Q: What does ML-r2SCAN+rVV10 give for antifluorite K₂S(111)/orthorhombic InI(010), fit 2 (remark: this method failed a lab check)?
A: The work of separation (WoS) is 0.35 J/m².

Q: What does ML-r2SCAN+rVV10 give for tetragonal ScPO₄(100)/cubic C(110) (remark: this method failed a lab check)?
A: The work of separation (WoS) is 0.92 J/m².

Q: What does ML-r2SCAN+rVV10 give for orthorhombic TiSi(001)/cubic ScPdSb(110) (remark: this method failed a lab check)?
A: The work of separation (WoS) is 2.07 J/m².

Q: What does ML-r2SCAN+rVV10 give for orthorhombic Si₂N₂O(110)/cubic Ca₃BiN(110) (remark: this method failed a lab check)?
A: The work of separation (WoS) is 2.08 J/m².

Task: estimate the ML-r2SCAN+rVV10 result for antifluorite Mg₂Si(110)/perovskite SrBiO₃(011) (remark: this method failed a lab check).
Answer: work of separation (WoS) 2.62 J/m²

Q: What does ML-r2SCAN+rVV10 give for monoclinic MoO₂(10-1)/zinc-blende ZnTe(110) (remark: this method failed a lab check)?
A: The work of separation (WoS) is 0.40 J/m².

Q: What does ML-r2SCAN+rVV10 give for C40 TaGe₂(0001)/antiperovskite Na₃OCl(100), fit 2 (remark: this method failed a lab check)?
A: The work of separation (WoS) is 1.51 J/m².

Q: What does ML-r2SCAN+rVV10 give for F-43m ZnS(111)A on R-3c Ga2O3(01-12) (remark: this method failed a lab check)?
A: The work of separation (WoS) is 1.07 J/m².

Q: What does ML-r2SCAN+rVV10 give for tetragonal Ti₅Si₄(001)/orthorhombic PbZrO₃(001) (remark: this method failed a lab check)?
A: The work of separation (WoS) is 2.24 J/m².

Task: estimate the ML-r2SCAN+rVV10 result for cubic Y₂O₃(110)/orthorhombic OsAs₂(101) (remark: this method failed a lab check).
Answer: work of separation (WoS) 1.25 J/m²

Q: What does ML-r2SCAN+rVV10 give for P63/mmc AuSn(10-11) on Pnma CaZrO3(010), fit 2 (remark: this method failed a lab check)?
A: The work of separation (WoS) is 0.98 J/m².

Task: estimate the ML-r2SCAN+rVV10 result for cubic FeCo(110)/monoclinic AlGa₃N₄(010) [wurtzite (11-20)] (remark: this method failed a lab check).
Answer: work of separation (WoS) 2.33 J/m²

Task: estimate the ML-r2SCAN+rVV10 result for R-3 Mo3Te4(01-12) on P4mm BaTiO3(110) (remark: this method failed a lab check).
Answer: work of separation (WoS) 0.56 J/m²

Task: estimate the ML-r2SCAN+rVV10 result for γ-AgI(111)B/hexagonal MoTe₂(0001) (remark: this method failed a lab check).
Answer: work of separation (WoS) 0.32 J/m²

Q: What does ML-r2SCAN+rVV10 give for P42/mnm MgF2(100) on I-42d CuAlTe2(110), fit 2 (remark: this method failed a lab check)?
A: The work of separation (WoS) is 0.45 J/m².

Q: What does ML-r2SCAN+rVV10 give for P213 FeSi(100) on R-3m MoB2(10-11) (remark: this method failed a lab check)?
A: The work of separation (WoS) is 4.16 J/m².

Q: What does ML-r2SCAN+rVV10 give for cubic SrSe(100)/tetragonal BiOBr(001) (remark: this method failed a lab check)?
A: The work of separation (WoS) is 0.29 J/m².

Task: estimate the ML-r2SCAN+rVV10 result for P6/mmm NbAu2(11-20) on I41/amd TiO2(101) (remark: this method failed a lab check).
Answer: work of separation (WoS) 1.46 J/m²

Task: estimate the ML-r2SCAN+rVV10 result for tetragonal Sn(110)/tetragonal Zr₂Si(211), fit 4 (remark: this method failed a lab check).
Answer: work of separation (WoS) 2.37 J/m²

Q: What does ML-r2SCAN+rVV10 give for rutile IrO₂(100)/trigonal Mg₄Ta₂O₉(0001) (remark: this method failed a lab check)?
A: The work of separation (WoS) is 0.76 J/m².

Task: estimate the ML-r2SCAN+rVV10 result for monoclinic Nb₂Se(001)/cubic TaN(100) (remark: this method failed a lab check).
Answer: work of separation (WoS) 1.40 J/m²

Q: What does ML-r2SCAN+rVV10 give for P4/nmm CuMnAs(001) on Ima2 Sr2In2O5(100) (remark: this method failed a lab check)?
A: The work of separation (WoS) is 2.52 J/m².

Task: estimate the ML-r2SCAN+rVV10 result for monoclinic Nb₂O₅(100)/CaSi₆N₈(110) [Imm2], fit 2 (remark: this method failed a lab check).
Answer: work of separation (WoS) 2.20 J/m²

Task: estimate the ML-r2SCAN+rVV10 result for monoclinic PrCuS₂(001)/tetragonal MoO₂(100) (remark: this method failed a lab check).
Answer: work of separation (WoS) 0.87 J/m²